Estimates from a network trained on simulations for possibly hypothetical materials:

formula & symmetry & case & method & remark & result \\
\hline
magnesium germanium phosphide(100) slab & Pna2_1, orthorhombic & from the bulk band edges & ML-DFT-r2SCAN & - & ionization energy 5.50 eV \\
TiVPd4 & Pmmm, orthorhombic & - & ML-DFT-HSE06 & - & predicted Eg 0.00 eV \\
I in the Ag matrix (T = 700 K) & - & - & ML-DFT-r2SCAN & - & GB segregation free energy -0.61 eV \\
LaSb3O9 & Cmcm, orthorhombic & carbon substitutional on antimony & ML-r2SCAN with HSE06 band edges & further charges may be stable & transition level ε(0/−1) measured from the VBM 1.53 eV \\
Pt3AsTe3(001) slab & P2_1/m, monoclinic & - & ML-DFT-PBEsol & - & vacuum work function 4.70 eV \\
carbon & P6_3/mmc, hexagonal & dilute-limit Mg incorporation & ML-r2SCAN+rVV10 & - & solution energy relative to the elemental solute 6.45 eV \\
Zn in the Ru matrix (T = 800 K) & - & - & ML-DFT-r2SCAN & - & GB segregation free energy -0.47 eV \\
Ba5AuBi2O & P4/mmm, tetragonal & - & ML-r2SCAN+rVV10 & - & predicted Eg 0.00 eV \\
Hf2CuSi3O11 & P212121 & (101) surface, from the bulk band edges & ML-DFT-HSE06 & - & ionization energy 8.47 eV \\
amorphous Al15.4Ta9.9Si8.9O65.8 & - & - & ML-r2SCAN+rVV10 & a learned potential made the glass & E-modulus 94 GPa \\
NaSb3O8 & C2/c, monoclinic & - & ML-DFT-r2SCAN & - & high-frequency dielectric constant ε∞ (r2SCAN) 3.72 \\
amorphous Si28.2Y4.1Al2.1O65.6 & - & - & ML-DFT-r2SCAN & a learned potential made the glass & formation energy per atom (ΔEf) -3.02 eV per atom \\
Ba3Sr9Ca4Si8 & Pmc2_1, orthorhombic & - & ML-DFT-r2SCAN & without LO-TO splitting & maximum zone-center phonon frequency (no LO-TO splitting) 255 1/cm \\
Nb8Zn & I4/mmm, tetragonal & - & ML-DFT-r2SCAN & - & bulk elastic modulus 168 GPa \\
AgSn(SO4)2 & R-3, rhombohedral & - & ML-DFT-r2SCAN & - & formation energy from the elements -1.25 eV per atom \\
Ca16Mg2SnGePd2 & R-3m, rhombohedral & - & ML-DFT-r2SCAN & - & Drude plasma frequency 1.92 eV \\
amorphous W68Sr21B11 & - & - & ML-DFT-r2SCAN & a learned potential made the glass & density (d) 11.51 g/cc \\
Cr2Se2ICl & Pmm2 & - & ML-r2SCAN+rVV10 & - & predicted Eg 0.39 eV \\
W (110)–4H-structured SiC (10−10) interface & - & - & ML-r2SCAN+rVV10 with HSE06 band edges & - & electron injection barrier 1.54 eV \\
La3CuAl3Pb2 & P-62m & - & ML-DFT-r2SCAN & - & predicted Eg 0.00 eV \\
Bi2W3O12 & P2_1/c, monoclinic & thulium substitutional on bismuth, in the growth that favours it most & ML-r2SCAN with HSE06 band edges & further charges may be stable & formation energy ΔEf with the Fermi level at the center of the bandgap 0.56 eV \\
V3SeS3 & P21/m & (210) surface & ML-r2SCAN+rVV10 & - & vacuum work function 5.03 eV \\
Si2Pt & P-6m2 & (0001) surface & ML-DFT-r2SCAN & - & vacuum work function 4.66 eV \\
KCuCl2 & R-3m & - & ML-DFT-r2SCAN & - & high-frequency dielectric constant ε∞ (r2SCAN) 2.47 \\